ML estimates for known or invented materials.

ML-r²SCAN gives SnSc8Si7O28 (Cm) a static relative permittivity of 11.
ML-r²SCAN gives the (011) surface of Ag5YS4 (Immm) a surface energy per unit area of 0.4 J/m^2.
ML-r²SCAN gives amorphous SiO2/HfO2 with a mixed-oxide dipole layer (50% Ca, 50% Li) (remark: a learned potential made the glass; this method failed a lab check; the HfO2 is largely crystalline) a threshold voltage shift ΔVth of -0.87 V.
ML-r²SCAN predicts that the (10-11) surface of Mn3ZrTe8 (R-3) has an electron work function of 5.1 eV.
ML-r²SCAN predicts that Y2W3O12 (Iba2) has a modulus of rigidity (G) of 32 GPa.
ML-r²SCAN predicts that the (010) surface of MgSc4C2 (Cmcm) has an E_ads(N) from r2SCAN of -2.9 eV.
ML-RPBE predicts that the (101) surface of Ir8Tc (I4/mmm) has a hydrogen adsorption energy calculated with the RPBE functional of -0.4 eV.
ML-r2SCAN+rVV10 predicts that GdBi3O6 (P-42m) has a CBM effective mass of 0.5 m_0.
ML-GW (G₀W₀@r2SCAN) predicts that Ga4Se3S (P63/mmc) has a predicted bandgap energy of 2.4 eV.
ML-r²SCAN predicts that a neutral vacancy on the Mg sublattice in Sc3MgC4 (Cmmm) (Mg-rich) has a formation enthalpy of 1.8 eV.
an ML model of a learned potential predicts that MgSiON glass (22.5 at.% Mg, 21.7 at.% Si, 35.7 at.% O and 20.1 at.% N) has a mass density ρm of 2.8 g cm⁻³.
ML-r2SCAN+U gives Mo3AlY2O9 (P-4) a bulk modulus K of 173 GPa.
ML-r2SCAN+U predicts that MnCa3Br8 (R-3m) has a CBM effective mass of 1.3 m_0.
ML-r²SCAN gives Sc6CdS4 (C2/m) a modulus of rigidity (G) of 44 GPa.
ML-HSE predicts that the (100) surface of MgS (Fm-3m) (from the bulk band edges) has an IP of 5.9 eV.
ML-r²SCAN gives NiMo2Ti3 (P4/mmm) a modulus of rigidity (G) of 36 GPa.
ML-r²SCAN predicts that the (061) surface of Ge2C (Cmmm) has an electron work function of 4.7 eV.
ML-r2SCAN+rVV10 with HSE06 band edges gives a film of Mo3Te4(10-11) (R-3) on SnSe(100) (Pnma) (remark: this method failed a lab check) a φBn of 0.8 eV.
ML-r²SCAN predicts that V64CuAl31C32 (P-6m2) has a predicted bandgap energy of 0.0 eV.
ML-r2SCAN+rVV10 predicts that GaGeTe3 (2L) (remark: this method failed a lab check) has a work of separation of 0.27 J/m^2.
ML-r²SCAN gives Re4Ge7 (P-1) a predicted bandgap energy of 0.1 eV.
ML-r2SCAN+rVV10 with HSE06 band edges predicts that P63/mmc Dy(10-11) on I-42m Cu2CdSiTe4(001) (remark: this method failed a lab check; 4f levels left out) has a φBn of 0.7 eV.
ML-r2SCAN+rVV10 predicts that Cu10Rb2K3Sb5Se20 (P3) has a static relative permittivity of 13.
ML-r²SCAN predicts that AlLaN2 (R-3c) has a bulk modulus K of 146 GPa.